These calculated values have been blurred a little, so none is exact

monoclinic HfO$_2$, C-for-O substitution complexed with a C-for-O substitution | approximate HSE06 hybrid DFT (remark: a level of C_O–C_O may be missing) | pair binding energy (energy released on pairing) for Fermi level at the conduction band minimum -1.12 eV